# Neural-network predictions (not calculations)

an ML model of a dielectric-dependent hybrid+SOC gives the β-(In<sub>0.125</sub>Ga<sub>0.875</sub>)<sub>2</sub>O<sub>3</sub>–β-Al<sub>0.25</sub>In<sub>0.5</sub>Ga<sub>1.25</sub>O<sub>3</sub> heterointerface grown on β-Al<sub>0.5</sub>Ga<sub>1.5</sub>O<sub>3</sub>(001) (remark: this method failed a lab check) a ΔE<sub>c</sub> (second layer relative to the first layer) of -0.05 eV.
ML-r2SCAN with HSE06 band edges gives an Ir<sub>2</sub>Si/diamond(110) Schottky contact (remark: this method failed a lab check) an n-SBH of 4.48 eV.
ML-r2SCAN+rVV10 predicts that monoclinic Ga<sub>2</sub>CdAs<sub>3</sub> [Cc] has a plasma frequency of 3.07 eV.
ML-DFT-r2SCAN predicts that a Cr/Ga<sub>2</sub>AsP(001) Schottky contact has an interfacial energy σ of 1.52 J/m^2.